Surrogate-model predictions

With ML-DFT-HSE06, we obtain for Ga on Sn's site next to W on Sn's site in rutile SnO2 (P42/mnm) (remark: shallow levels aren't counted) a (+/0) charge transition level above the VBM of 2.7 eV. Calculations on N on O's site next to interstitial F in HfO2 (Pca21) with ML-predicted DFT-HSE06 yield a pair binding energy for (N_O-F_i)^{0} from N_O^{+} + F_i^{-} (isolated defects minus complex) of 1.14 eV. With ML-estimated DFT-HSE06, we obtain for N on O's site next to interstitial C in β-Ga2O3 (C2/m) (remark: shallow levels aren't counted) a (+/0) charge transition level above the VBM of 3.46 eV. Calculations on Ge on Si's site next to Ta on Si's site in HfSiO4 (I41/amd) with surrogate DFT-HSE06 yield a pair binding energy for neutral pair from neutral constituents (isolated defects minus complex) of 0.08 eV. With estimated DFT-r2SCAN, we obtain for Cr migration by the interstitial mechanism in WSe2 (P63/mmc) (bulk 2H, charge +1) a migration barrier of 0.75 eV. Calculations on the Ge-Si pair (Ge_Zr–Si_Zr) in baddeleyite (ZrO2) with ML-estimated DFT-HSE06 yield a pair binding energy for neutral pair from neutral constituents (isolated defects minus complex) of 0.61 eV. With ML-DFT-HSE06, we obtain for V_Ga-mediated Fe_Ga diffusion in GaAs (#216) (zinc-blende, doubly positive) a migration barrier of 2.4 eV. With surrogate DFT-HSE06, we obtain for Hf on Al's site next to interstitial vanadium (V, which isn't a vacancy) in theta-Al2O3 (C2/m) a pair binding energy for (Hf_Al-vanadium_i)^{-} from Hf_Al^{-} + vanadium_i^{0} (isolated defects minus complex) of 1.36 eV. With ML-predicted DFT-HSE06, we obtain for the Be-In pair (Be_Cd–In_Cd) in zinc-blende CdTe a pair binding energy for (Be_Cd-In_Cd)^{+} from Be_Cd^{0} + In_Cd^{+} (isolated defects minus complex) of 0.07 eV. With ML-predicted DFT-HSE06, we obtain for the Ge-F pair (Ge_Al–F_i) in zinc-blende AlAs a pair binding energy for (Ge_Al-F_i)^{0} from Ge_Al^{+} + F_i^{-} (isolated defects minus complex) of 0.46 eV. Calculations on Ga interstitial migration in ZnTe (#216) (zinc-blende, singly positive) with ML-DFT-r2SCAN yield a migration barrier of 0.98 eV. With ML-DFT-HSE06, we obtain for the O-Se pair (O_Si–Se_C) in 4H-SiC (remark: shallow levels aren't counted) a (+/0) charge transition level above the VBM of 1.81 eV. With ML-DFT-HSE06, we obtain for the Be-Sn pair (Be_B–Sn_B) in cubic BN a pair binding energy for Fermi energy at mid-gap (isolated defects minus complex) of 0.75 eV. With estimated DFT-HSE06, we obtain for the Be-N pair (Be_In–N_O) in ZnGaInO4 (#10) (an ordered alloy) (remark: shallow levels aren't counted) a (-/2-) charge transition level above the VBM of 2.77 eV. With ML-DFT-HSE06, we obtain for O on N's site next to interstitial Be in wurtzite GaN (P63mc) a pair binding energy for (O_N-Be_i)^{+} from O_N^{+} + Be_i^{2+} + 2 e⁻ (isolated defects minus complex) of 0.04 eV. With ML-predicted DFT-HSE06, we obtain for a Fe interstitial next to a vanadium interstitial in Si-I a pair binding energy for (Fe_i-vanadium_i)^{+} from Fe_i^{0} + vanadium_i^{+} (isolated defects minus complex) of 0.66 eV. Calculations on the Ge-Sn pair (Ge_Si–Sn_Si) in ZrSiO4 (#141) with ML-predicted DFT-HSE06 yield a pair binding energy for neutral pair from neutral constituents (isolated defects minus complex) of -0.04 eV. With surrogate DFT-HSE06, we obtain for the La-Si pair (La_In–Si_Ga) in CuAu-I ordered In0.5Ga0.5As (#115) (an ordered alloy) a pair binding energy for neutral pair from neutral constituents (isolated defects minus complex) of 0.05 eV. With surrogate DFT-HSE06, we obtain for the Zr-Be pair (Zr_Si–Be_i) in α-quartz SiO2 a pair binding energy for (Zr_Si-Be_i)^{2+} from Zr_Si^{0} + Be_i^{2+} (isolated defects minus complex) of 0.39 eV. With surrogate DFT-HSE06, we obtain for interstitial Cu next to interstitial H in tetragonal SrTiO3 (I4/mcm) (remark: shallow levels aren't counted) a (3+/2+) charge transition level above the VBM of 1.52 eV. With estimated DFT-r2SCAN, we obtain for V_Ge-mediated Nb_Ge diffusion in GeO2 (#136) (rutile, triply negative) a migration barrier of 3.26 eV. Calculations on Cr interstitial migration in C (#227) (diamond-cubic, net charge 0) with ML-predicted DFT-r2SCAN yield a migration barrier of 2.38 eV. With surrogate DFT-HSE06, we obtain for Y on Al's site next to interstitial Cr in wurtzite AlN (P63mc) a pair binding energy for neutral pair from neutral constituents (isolated defects minus complex) of 0.49 eV. Calculations on the Ag-Li pair (Ag_La–Li_i) in rhombohedral AlLaO3 (#167) with surrogate DFT-HSE06 (remark: shallow levels aren't counted) yield a (+/0) charge transition level above the VBM of 0.57 eV. With surrogate DFT-HSE06, we obtain for the Li-F pair (Li_La–F_i) in hexagonal La2O3 (#164) a pair binding energy for (Li_La-F_i)^{-} from Li_La^{0} + F_i^{-} (isolated defects minus complex) of 1.16 eV. With ML-estimated DFT-HSE06, we obtain for Fe on Cu's site next to Si on Cu's site in Cu2O (Pn-3m) a pair binding energy for (Fe_Cu-Si_Cu)^{0} from Fe_Cu^{0} + Si_Cu^{0} (isolated defects minus complex) of 0.46 eV. Calculations on vacancy-mediated B diffusion on the Zn sublattice in ZnO (singly negative) with estimated DFT-r2SCAN yield a migration barrier of 2 eV. With ML-predicted DFT-HSE06, we obtain for the Be-In pair (Be_Y–In_Y) in cubic Y2O3 (#206) (remark: shallow levels aren't counted) a (+/0) charge transition level above the VBM of 1.13 eV. With ML-estimated DFT-r2SCAN, we obtain for Sn interstitial migration in Si2N2O (#36) (orthorhombic, net charge 0) a migration barrier of 0.89 eV. Calculations on Re on Zn's site next to W on Zn's site in zinc-blende ZnS (F-43m) with estimated DFT-HSE06 (remark: shallow levels aren't counted) yield a (+/0) charge transition level above the VBM of 2.27 eV. With surrogate DFT-HSE06, we obtain for substitutional Cd on the Ga site next to a vanadium interstitial in zinc-blende GaP a pair binding energy for (Cd_Ga-vanadium_i)^{-} from Cd_Ga^{-} + vanadium_i^{0} (isolated defects minus complex) of 0.23 eV. Calculations on the Fe-W pair (Fe_Sc–W_Sc) in cubic Sc2O3 (#206) with estimated DFT-HSE06 yield a pair binding energy for neutral pair from neutral constituents (isolated defects minus complex) of 2 eV.